Estimates for ideal, clean interfaces

Calculations on Pmmn Cu3Sn (021) on top of P42/mnm IrO2 (101) with surrogate r2SCAN+rVV10 yield a work of separation (WoS) of 1.99 J/m^2.
With surrogate r2SCAN+rVV10, we obtain for Pmmn CuTe(001) on Cmcm YSi(001) a work of separation (WoS) of 0.94 J/m^2.